These calculated values have been blurred a little, so none is exact

Calculations on a single W atom replacing Hf adjacent to the H_i defect in monoclinic HfO2 (space group P21/c) with approximate HSE06 yield an association energy for W_Hf(0) + H_i(-1) → W_Hf–H_i(-1) of 0.07 eV.

Calculations on a vacant C site as a nearest neighbour of Ge substituting for Si in 4H-SiC with approximate HSE06 yield an energy released by the reaction Ge_Si(0) + v_C(+2) → Ge_Si–v_C(+2) of 0.45 eV.

With approximate HSE06, we obtain for a complex of substitutional Pt on the Si sublattice and Sn on the Si site in c-Si a binding energy of the -1 complex of -0.19 eV.

With approximate HSE06, we obtain for the Ga_In-Zn_In pair in bixbyite In2O3 a defect-pair binding energy for Ga_In(0) + Zn_In(0) → Ga_In–Zn_In(0) of -0.28 eV.

With approximate HSE06, we obtain for S replacing a N atom beside B on the Al site in wurtzite AlN a binding energy (positive if they attract) (B_Al(0) + S_N(+1) → B_Al–S_N(+1)) of 1.23 eV.

Calculations on the In_Ga-S_N complex in wurtzite GaN with approximate HSE06 yield a binding energy (positive if they attract) (In_Ga(0) + S_N(+1) → In_Ga–S_N(+1)) of 0.13 eV.

Calculations on a nearest-neighbor pair of an extra, interstitial H atom and Sr at a La site in rhombohedral LaAlO3 with approximate HSE06 yield a binding energy (positive if they attract) (Sr_La(0) + H_i(+1) → Sr_La–H_i(+1)) of 0.18 eV.

Calculations on the Al-on-Zn substitution and the V_O defect on neighbouring sites in InGaZnO4 (space group P2/m) (an ordered alloy) with approximate HSE06 yield a pair binding energy (Al_Zn(+1) + v_O(0) → Al_Zn–v_O(+1)) of -0.45 eV.

With approximate HSE06, we obtain for Cl on O's site next to N on O's site in monoclinic ZrO2 (remark: the host may rearrange around Cl_O–N_O(+2)) a charge-conserving binding energy for Cl_O(+1) + N_O(+1) → Cl_O–N_O(+2) of 0.31 eV.

With approximate HSE06, we obtain for one K atom in an interstitial position as a nearest neighbour of Al at a site normally held by Si in α-quartz SiO2 a binding energy of the complex formed via Al_Si(-1) + K_i(+1) → Al_Si–K_i(0) of 1.75 eV.

With approximate HSE06, we obtain for Cl on O's site next to a vacancy of O in α-Al2O3 (remark: the host may rearrange around Cl_O–v_O(-1); the host may rearrange around Cl_O(-1)) a fixed-charge binding energy (q = -1) of 2.28 eV.

With approximate HSE06, we obtain for Al on Hf's site next to N on O's site in HfZrO4 (space group Pc) (an ordered alloy) (remark: the host may rearrange around Al_Hf–N_O(+6); Al_Hf–N_O(+6) may not be converged; the host may rearrange around Al_Hf(+1); the host may rearrange around N_O(+5); N_O(+5) may not be converged) a stabilization energy of the pair in Al_Hf(+1) + N_O(+5) → Al_Hf–N_O(+6) of 3.54 eV.

With approximate HSE06, we obtain for C on Ge's site next to N on Ge's site in germanium a defect-pair binding energy for C_Ge(0) + N_Ge(-1) + 2 e⁻ → C_Ge–N_Ge(-3) of 0.29 eV.

Calculations on the Te_As-V_As complex in ZB GaAs with approximate HSE06 (remark: the host may rearrange around Te_As–v_As(0); Te_As–v_As can rearrange into a lower defect; v_As can rearrange into a lower defect) yield an energy released by the reaction Te_As(+1) + v_As(-1) → Te_As–v_As(0) of 0.67 eV.

Calculations on one H atom in an interstitial position and interstitial H on neighbouring sites in SiGe, ordered as zinc blende (the real alloy is random) with approximate HSE06 yield a binding energy when E_F lies at the valence band's top of 0.92 eV.

Calculations on a nearest-neighbor pair of a V_Sr vacancy and Nb substituting for Ti in tetragonal SrTiO3 with approximate HSE06 (remark: sensitive to the host's soft mode; the perfect host can distort, which the reference lacks; the host may rearrange around Nb_Ti–v_Sr(+2); a lower state of Nb_Ti–v_Sr(+2) may be missing; the host may rearrange around v_Sr(0)) yield a complex binding energy, Nb_Ti(+1) + v_Sr(0) + h⁺ → Nb_Ti–v_Sr(+2) of 0.79 eV.

Calculations on a single Al atom replacing La directly beside substitutional Zr on the La site in hexagonal La2O3 with approximate HSE06 (remark: the host may rearrange around Al_La–Zr_La(+2)) yield a reaction energy gain for Al_La(+1) + Zr_La(+1) → Al_La–Zr_La(+2) of 0.02 eV.

Calculations on the first-neighbour pair formed by a single H interstitial and an interstitial H atom in zircon, ZrSiO4 with approximate HSE06 yield an energy gain upon H_i(-1) + H_i(+1) → H_i–H_i(0) of 1.45 eV.

With approximate HSE06, we obtain for S on O's site next to interstitial Ga in β-Ga2O3 a binding energy of the neutral pair of 0.7 eV.

With approximate HSE06, we obtain for the O vacancy next to a vacancy on the Sn site in romarchite (SnO) a binding energy (attraction positive) for v_O(+2) + v_Sn(-2) → v_O–v_Sn(0) of 1.38 eV.

With approximate HSE06, we obtain for carbon on the arsenic site next to a vacancy on the arsenic site in cubic BAs (remark: C_As–v_As(0) can rearrange into a lower defect; v_As(0) can rearrange into a lower defect) a binding energy (positive if they attract) (between neutral defects) of 1.97 eV.

Calculations on Al on B's site next to Be on B's site in bulk hexagonal BN with approximate HSE06 yield a binding energy (attraction positive) for Al_B(0) + Be_B(-1) → Al_B–Be_B(-1) of -0.22 eV.

Calculations on the N_C-C_i pair in diamond (C) with approximate HSE06 yield a Fermi-level-dependent binding energy at the valence band's top of 1.68 eV.

With approximate HSE06, we obtain for N on Se's site next to a vacancy of Se in bulk 2H-WSe2 a fixed-charge binding energy (q = +1) of 1.1 eV.